ML estimates for possibly hypothetical materials (not first-principles results).

Formula, Symmetry, Case, Functional, Remark, Result
Ca3LaP3, R3c, -, ML-r2SCAN meta-GGA, -, ε_∞ (r2SCAN) 9.2
NaMo6Se8, R-3, "neutral selenium vacancy defect, Se-rich limit", ML-r2SCAN meta-GGA, -, formation enthalpy 2.55 eV
"P21/c XeF3(010) on R-3m Bi2Se3(0001), fit 2", -, -, ML-r²SCAN+rVV10, this method failed a lab check, work of separation W_sep 0.15 J/m²
Sr2GaSnN3(3 0 1) surface, Pnma, -, ML-r2SCAN meta-GGA, -, surface energy σ 0.84 J/m²